README: all listed values are machine-learned estimates of what the stated method would give and should not be cited as calculations or measurements. Some random noise has been added.

Estimated relaxed interfacial work of separation for Os(0001) on PtCoO2(01-12) with an amount of sulfur equivalent to 0.42 ML trapped beneath the film (remark: not checked against measurements) (estimated r2SCAN meta-GGA): 0.4 J m⁻².
The relaxed work of adhesion that estimated r2SCAN meta-GGA assigns to Au(111) in contact with MoC(10-10) across an interface containing 12.2 atoms of oxygen per square nanometre (remark: not checked against measurements) is 0.0 J m⁻².
This section concerns Ru(0001) on O-ended PdCoO2(0001) with 4.2 atoms of titanium per square nanometre where the two meet (remark: not checked against measurements), whose relaxed interfacial work of separation in estimated r2SCAN meta-GGA is 2.2 J m⁻².
Note on an overlayer of Ir(001) on Na2O(111) with 6.7 atoms of fluorine per square nanometre at the buried interface (remark: this method failed a lab check: a work of adhesion's change between two substrates): relaxed work of separation with estimated r2SCAN+rVV10 is 1.2 J m⁻².
Estimated r2SCAN+rVV10 puts the relaxed work of separation (impurity left on the energetically preferred surface) for Sc2O3(110) covered first with 2.9e14 nitrogen atoms per square centimetre and then with Bi(0001) (remark: this method failed a lab check: a work of adhesion's change between two substrates) at 0.4 J m⁻².
Checked the estimated r2SCAN meta-GGA relaxed film-substrate work of separation for the Zn(0001)-on-LiCl(001) interface carrying hydrogen at 13.3 atoms per nm² (remark: not checked against measurements) and got 0.17 J m⁻².
For a system consisting of the Cd(0001)-on-B-ended ZrB2(0001) interface carrying magnesium at 0.77 monolayer coverage (remark: this method has passed no lab check, and failed one on pairs that react), the estimated r2SCAN+rVV10 work of separation (relaxed, with the impurity staying on whichever surface gives the lower energy) is 1.9 J m⁻².
Within estimated r2SCAN meta-GGA, the interfacial work of separation (both surfaces relaxed, impurity retained by the one that binds it more strongly) for the Ga(010)-on-TiSi(001) interface carrying an amount of carbon equivalent to 1.44 ML (remark: not checked against measurements) comes to 1.4 J m⁻².
With estimated r2SCAN meta-GGA, the impurity-modified work of separation for an interface holding 1.0e15 atoms/cm² of hydrogen between Ca(001) and β-gallia-type Ga2O3(100) (remark: not checked against measurements) is 0.90 J m⁻².
The short answer is that the estimated r2SCAN+rVV10 film-substrate work of separation (including relaxation, with the impurity remaining on the surface where it is more stable) for Zr(0001) on La2O3(0001) with 1.2e15 atoms/cm² of boron between them (remark: this method failed a lab check: a work of adhesion's change between two substrates) is about 1.59 J m⁻².
Based on estimated r2SCAN+rVV10, the relaxed adhesion energy (work per area to split the interface, minimized over which surface keeps the impurity) for an interface holding fluorine at a dose of 1.1e15 cm^-2 between NiAl(110) and MgF2(110) (remark: this method failed a lab check: a work of adhesion's change between two substrates) is estimated at 0.64 J m⁻².
The short answer is that the estimated r2SCAN meta-GGA relaxed separation energy per unit area for the Ag(111)/PdCoO2(01-12) boundary decorated with 2.3e14 chlorine atoms per square centimetre (remark: not checked against measurements) is about 0.6 J m⁻².
Q: What is the estimated r2SCAN+rVV10 relaxed work of adhesion for the Bi(0001)/CoSi2(111) stack with a sheet density of 1.3e15 manganese atoms per cm² between the layers (remark: this method has passed no lab check, and failed one on pairs that react)? A: 2.41 J m⁻².
For Ru(0001) on B-ended ScB2(11-21) with silicon at 6.4 atoms per nm² between them (remark: this method has passed no lab check, and failed one on pairs that react), the work of separation (relaxed, with the impurity staying on whichever surface gives the lower energy) expected from estimated r2SCAN+rVV10 is 3.64 J m⁻².
For reference, the estimated r2SCAN+rVV10 interfacial work of separation for the In(101)/N-ended tungsten carbide-type TaN(0001) interface with phosphorus impurities at 9.0e14 cm⁻² (remark: this method has passed no lab check, and failed one on pairs that react) is 1.2 J m⁻².
